Wherever a method is named below, the value is a machine-learned estimate of what it would give, not a calculation or measurement. Some random noise has been added.

Evaluating the interfacial segregation energy (energy at the preferred interface site, taking the semiconductor interior as zero) for Be on a host lattice site at an interface site in the amorphous Si0.9Ge0.1O2/Si(001) stack (remark: an idealized interface; a learned potential made the glass) with ML-r2SCAN gives about -0.89 eV.
Applied to the Nb3Ge/Si(001) interface with the Sb-on-Si substitution (remark: an idealized interface), ML-r2SCAN gives the segregation energy (minimum dopant energy over interface sites minus its energy within the semiconductor) as -1.3 eV.
For the ZrSi/Ge(001) interface with interstitial Li (remark: an idealized interface), the interface segregation energy expected from ML-r2SCAN is about -0.80 eV.
For one Fe atom in an interstitial position at the boundary between Si(110) and a film of YZn (remark: an idealized interface), ML-r2SCAN gives the segregation energy (minimum dopant energy over interface sites minus its energy within the semiconductor) as -2.3 eV.
For Be on the Ge sublattice at the Ge(111) face beneath a layer of VSi2 (remark: an idealized interface), the interface segregation energy at the ML-r2SCAN level of theory is -0.5 eV.
For the interface segregation energy (lowest-energy interface site minus semiconductor bulk site) for substitutional Sb sitting between the LaGe film and the Ge(001) surface (remark: an idealized interface), the ML-r2SCAN value is -1.3 eV.
With ML-r2SCAN, the dopant segregation energy (positive if the dopant prefers the semiconductor interior to every interface site) for substitutional S on the Si site at the interface of Si(001) with an overlayer of Ni5Ga3 (remark: an idealized interface) is -1.30 eV.
For a system consisting of the Te-on-Si substitution at the Si(001) face beneath a layer of PdGa5 (relaxed from COD 1522867) (remark: an idealized interface), the ML-r2SCAN energy of segregation (dopant at the optimal interface site minus dopant in the semiconductor) is -2.46 eV.
We consider HfZn2 (relaxed from COD 7221109) on Si(110) with B occupying one Si site at the interface (remark: an idealized interface), for which the ML-r2SCAN segregation energy (energy change on moving the dopant from inside the semiconductor to its most stable interface site) is -0.9 eV.
The short answer is that the ML-r2SCAN segregation energy for Ti at an interstitial site placed at the NbS-on-Si(001) interface (remark: an idealized interface) is -1.7 eV.
The predicted best-site segregation energy (interface minus semiconductor interior) for the Zr_i defect sitting between the La2Ni3 film and the Si(110) surface (remark: an idealized interface), using ML-r2SCAN, is -2.0 eV.
Our ML-r2SCAN estimate of the solute segregation energy (energy with the dopant at its preferred interface site less that with it in the semiconductor) for an interface between amorphous Ho0.7Si0.3O1.41N0.16 and Ge(001) containing a single Li interstitial (remark: an idealized interface; a learned potential made the glass) is about -2.89 eV.
For an interstitial Ti atom placed at the ErAs-on-Ge(110) interface (remark: an idealized interface), ML-r2SCAN gives the segregation energy (dopant energy at the best interface site minus that inside the semiconductor) as -1.7 eV.
With exchange and correlation described by ML-r2SCAN, the dopant segregation energy (best interface site relative to the semiconductor interior, negative if the interface is preferred) for the Sn_Si substitutional defect where Ni3Sb meets Si(001) (remark: an idealized interface) is about -0.5 eV.
Entry for one Cu atom in an interstitial position in the interfacial region of Au3Cu/Si(001) (remark: an idealized interface): ML-r2SCAN segregation energy per dopant atom = about -0.9 eV.
